ML estimates for real and hypothetical materials (not calculations)

According to ML-r2SCAN meta-GGA, ZnGdClO6 [No. 12] has an electron effective mass of 1.55 m_e.